Machine-learning estimates, not calculations

ML-predicted r2SCAN gives the +1 state of As_int in Ga2O3 [C2/m] (β-phase) a hopping barrier for long-range diffusion of 0.6 eV.